Crystal	Method	Volumetric mass density [g/cc]
amorphous Sb54La44Sr2 oxynitride with 29% N	an ML model of a learned potential	5.50
amorphous 68.1Ga2O3–31.9TiO2 (mol%)	an ML model of a learned potential	4.33
amorphous Te0.73Ta0.16Sr0.11O1.006N0.643	an ML model of a learned potential	5.21
amorphous Ge15Si7Sb6S60Se12	an ML model of a learned potential	2.67
amorphous Si0.68La0.32O1.038N0.535	an ML model of a learned potential	4.10
amorphous Si69Y28Ti3 oxide	an ML model of a learned potential	3.04
amorphous As59Si41 oxynitride with 29% N	an ML model of a learned potential	3.48
amorphous La42As33Ta25 oxide	an ML model of a learned potential	5.83
amorphous Si39Mg30Al21Ti10 oxynitride with 31% N	an ML model of a learned potential	2.88
amorphous Ge6Se88Te6	an ML model of a learned potential	4.17
amorphous Y0.67Al0.33O1.348N0.101	an ML model of a learned potential	4.48
amorphous As55S36Se9	an ML model of a learned potential	3.55